Formula  Functional  Remark  Hole barrier from the first layer into the second [eV]
junction between β-Al1.25In0.25Ga0.5O3 and β-Ga1.25Al0.75O3 on a (001) β-Al0.5In0.5GaO3 substrate  an ML model of a dielectric-dependent hybrid+SOC  this method failed a lab check  -0.18